Approximate values from a learned model for materials that may not exist.

amorphous Zn0.5B0.5Ox was studied in ML-r2SCAN+rVV10 (remark: a learned potential made the glass), where its ΔE_form equals -2.12 eV atom⁻¹.
Within ML-r2SCAN+rVV10, amorphous Zr-Al-O-N (cation ratio Zr:Al = 60:40, N/(N+O) = 0.44) (remark: a learned potential made the glass) is found to have a ΔE_form of -2.57 eV atom⁻¹.